Estimated by a model fitted to DFT

Task: estimate the ML-predicted DFT-r2SCAN result for diffusion of arsenic-site fluorine via arsenic vacancies in zinc-blende aluminum arsenide (-1 charge state).
Answer: migration barrier 2.61 eV

Task: estimate the surrogate DFT-HSE06 result for the beryllium–bismuth complex (Be_Si–Bi_Si) in 4H-silicon carbide.
Answer: binding energy (positive if they attract) (Be_Si(-2) + Bi_Si(+1) → Be_Si–Bi_Si(-1)) 1.25 eV

Task: estimate the ML-estimated DFT-HSE06 result for the sodium–beryllium complex (Na_In–Be_i) in bixbyite indium(III) oxide.
Answer: binding energy (positive if they attract) (Fermi level at the conduction band's bottom) 2.52 eV

Task: estimate the surrogate DFT-HSE06 result for Na on Hf's site next to W on Hf's site in HfZrO4 (Pc) (an ordered alloy).
Answer: binding energy (positive if they attract) (Na_Hf(-3) + W_Hf(+2) → Na_Hf–W_Hf(-1)) 1.31 eV

Q: What does surrogate DFT-HSE06 give for diffusion of yttrium-site carbon via yttrium vacancies in rhombohedral yttrium oxyfluoride (-2 charge state)?
A: The migration barrier is 2.82 eV.

Task: estimate the ML-estimated DFT-HSE06 result for Al on Cd's site next to Hf on Cd's site in zinc-blende CdTe (F-43m).
Answer: binding energy (positive if they attract) (Al_Cd(+1) + Hf_Cd(+2) → Al_Cd–Hf_Cd(+3)) -0.46 eV

Task: estimate the ML-DFT-HSE06 result for Si on In's site next to interstitial Ni in zinc-blende InP (F-43m).
Answer: binding energy (positive if they attract) (Fermi level at the conduction band's bottom) 0.15 eV

Q: What does ML-DFT-HSE06 give for the lanthanum–magnesium complex (La_Ga–Mg_Ga) in monoclinic gallium(III) oxide?
A: The binding energy (positive if they attract) (between neutral defects) is 0.38 eV.

Q: What does ML-predicted DFT-HSE06 give for Mo on La's site next to interstitial Co in rhombohedral LaAlO3 (R-3c)?
A: The binding energy (positive if they attract) (Mo_La(+3) + Co_i(+2) → Mo_La–Co_i(+5)) is -0.41 eV.

Q: What does surrogate DFT-HSE06 give for the fluorine–copper complex (F_As–Cu_i) in zinc-blende gallium arsenide?
A: The binding energy (positive if they attract) (F_As(0) + Cu_i(+1) → F_As–Cu_i(+1)) is 0.83 eV.

Task: estimate the ML-predicted DFT-r2SCAN result for migration of the fluorine interstitial in orthorhombic disilicon dinitride oxide (+1 charge state).
Answer: migration barrier 1.28 eV

Q: What does ML-predicted DFT-HSE06 give for Co on C's site next to Pd on C's site in C (Fd-3m)?
A: The binding energy (positive if they attract) (Co_C(-1) + Pd_C(-1) → Co_C–Pd_C(-2)) is 2.14 eV.

Task: estimate the ML-estimated DFT-HSE06 result for In on Al's site next to Mn on Al's site in wurtzite AlN (P63mc).
Answer: binding energy (positive if they attract) (In_Al(0) + Mn_Al(+2) → In_Al–Mn_Al(+2)) 0.02 eV

Q: What does surrogate DFT-HSE06 give for the lithium–nickel complex (Li_i–Ni_i) in 2H-molybdenum disulphide?
A: The binding energy (positive if they attract) (Li_i(+1) + Ni_i(0) → Li_i–Ni_i(+1)) is 0.02 eV.

Q: What does surrogate DFT-HSE06 give for the antimony–zinc complex (Sb_Si–Zn_Ge) in zinc-blende SiGe (ordered alloy)?
A: The binding energy (positive if they attract) (Sb_Si(+1) + Zn_Ge(-2) → Sb_Si–Zn_Ge(-1)) is 0.96 eV.

Task: estimate the surrogate DFT-HSE06 result for the sodium–potassium complex (Na_Zr–K_i) in m-zirconium dioxide (remark: shallow levels aren't counted).
Answer: transition level above valence band (0/-2) 1.43 eV